{"compound": "Y8RuIn2", "space_group": "C2/m", "method": "ML-r2SCAN", "universal anisotropy index": 1.11}
{"compound": "CrSnNbO6", "space_group": "P42nm", "method": "ML-r²SCAN+U", "universal anisotropy index": 1.52}
{"compound": "BaNa3MnFe4As6", "space_group": "Cmmm", "method": "ML-r2SCAN", "universal anisotropy index": 0.39}
{"compound": "NaMgIrH4", "space_group": "P21/m", "method": "ML-r2SCAN", "universal anisotropy index": 1.54}
{"compound": "orthorhombic K2LiGaP2", "space_group": "Ibam", "method": "ML-r²SCAN+rVV10", "universal anisotropy index": 0.64}
{"compound": "orthorhombic TiIrPdIn", "space_group": "Pmmm", "method": "ML-r2SCAN", "universal anisotropy index": 1.35}
{"compound": "cubic TiIrP", "space_group": "F-43m", "method": "ML-r2SCAN", "universal anisotropy index": 0.262}
{"compound": "C18H48GeBi4", "space_group": "R3", "method": "ML-r²SCAN+rVV10", "universal anisotropy index": 0.81}
{"compound": "YSe", "space_group": "P63/mmc", "method": "ML-r²SCAN+rVV10", "universal anisotropy index": 0.80}
{"compound": "SrCaNi8P4", "space_group": "P3m1", "method": "ML-r2SCAN", "universal anisotropy index": 0.52}
{"compound": "orthorhombic LaCa2RuO8", "space_group": "Cmmm", "method": "ML-r2SCAN", "universal anisotropy index": 2.63}
{"compound": "trigonal Sc6Cu6Si11Ni4", "space_group": "P-3m1", "method": "ML-r2SCAN", "universal anisotropy index": 0.148}
{"compound": "monoclinic ordered SrSnSb1.5P0.5", "space_group": "C2", "method": "ML-r²SCAN+rVV10", "universal anisotropy index": 1.49}
{"compound": "Mn", "space_group": "Im-3m", "method": "ML-r2SCAN", "universal anisotropy index": 2.55}
{"compound": "orthorhombic ThZr2Pd", "space_group": "Cmcm", "method": "ML-r2SCAN", "universal anisotropy index": 0.45}
{"compound": "monoclinic La3Ga2Si4", "space_group": "C2/m", "method": "ML-r2SCAN", "universal anisotropy index": 0.67}
{"compound": "Sr2Mg3AlTi4", "space_group": "P-4m2", "method": "ML-r2SCAN", "universal anisotropy index": 0.89}
{"compound": "tetragonal AgAlSiTe4", "space_group": "I-4", "method": "ML-r2SCAN", "universal anisotropy index": 0.82}
{"compound": "monoclinic XeCO3F", "space_group": "P2_1/c", "method": "ML-r²SCAN+rVV10", "universal anisotropy index": 2.02}
{"compound": "tetragonal ordered Mn2CoSn0.5Si0.5", "space_group": "P-4m2", "method": "ML-r2SCAN", "universal anisotropy index": 1.37}
{"compound": "tetragonal Sr5InGa2", "space_group": "I4/mcm", "method": "ML-r2SCAN", "universal anisotropy index": 0.83}
{"compound": "tetragonal Ba2GeGa3Al4", "space_group": "P-4m2", "method": "ML-r2SCAN", "universal anisotropy index": 0.257}
{"compound": "monoclinic Ca2Ga3Si", "space_group": "Cm", "method": "ML-r2SCAN", "universal anisotropy index": 0.54}
{"compound": "Cr2Mo2Sr3", "space_group": "C2/m", "method": "ML-r2SCAN", "universal anisotropy index": 1.09}
{"compound": "CaSc2F8", "space_group": "C2/m", "method": "ML-r2SCAN", "universal anisotropy index": 4.9}
{"compound": "tetragonal Pu2Sc9Mn6Mo3", "space_group": "P4/mmm", "method": "ML-r2SCAN", "universal anisotropy index": 0.36}
{"compound": "Gd2BiI2", "space_group": "P-3m1", "method": "ML-r²SCAN+rVV10", "universal anisotropy index": 1.88}
{"compound": "tetragonal Ta3Ag5", "space_group": "P4/mmm", "method": "ML-r2SCAN", "universal anisotropy index": 1.46}
{"compound": "tetragonal Ba2CaTe3O12", "space_group": "P-4c2", "method": "ML-r2SCAN", "universal anisotropy index": 0.52}
{"compound": "tetragonal ZnRh3B", "space_group": "P4mm", "method": "ML-r2SCAN", "universal anisotropy index": 0.60}
{"compound": "BaGd2CuO5", "space_group": "P4/mbm", "method": "ML-r2SCAN", "universal anisotropy index": 0.273}
{"compound": "Sr3SeTe2", "space_group": "P-3m1", "method": "ML-r²SCAN+rVV10", "universal anisotropy index": 0.95}